Values estimated by a neural network for possibly hypothetical materials.

Q: What does ML-r²SCAN give for NbNMn4 [F-43m, No. 216]?
A: The log moment slope with log volume is 1.69.

Q: What does ML-r2SCAN+U give for VScHg2O6 [R3, No. 146]?
A: The log moment slope with log volume is 0.39.

Q: What does ML-r²SCAN give for MnIn6Sn6 [Immm]?
A: The log moment slope with log volume is 0.53.

Task: estimate the ML-r2SCAN+U result for SnMoO4 [P2_1/c, No. 14].
Answer: log moment slope with log volume 0.32

Q: What does ML-r2SCAN+rVV10 give for C6H10MnGe8O [P-1, No. 2]?
A: The log moment slope with log volume is 0.11.

Task: estimate the ML-r2SCAN+U result for CdNiSnO4 [Imma].
Answer: log moment slope with log volume 0.03

Task: estimate the ML-r2SCAN+U result for MoGd2Ra3O9 [P-3m1, No. 164].
Answer: log moment slope with log volume 0.05

Q: What does ML-r²SCAN give for VAg2RbSe3S [P1, No. 1]?
A: The log moment slope with log volume is 0.43.

Task: estimate the ML-r2SCAN+rVV10 result for NiO12P2 [F-43m, No. 216].
Answer: log moment slope with log volume 0.17

Q: What does ML-r²SCAN give for Co3CrZr2 [R-3m, No. 166]?
A: The log moment slope with log volume is 2.06.

Task: estimate the ML-r²SCAN result for HfCrSbO6 [P-31c, No. 163].
Answer: log moment slope with log volume 0.19

Q: What does ML-r²SCAN give for Ni3La2B6 [Cmmm, No. 65]?
A: The log moment slope with log volume is 5.75.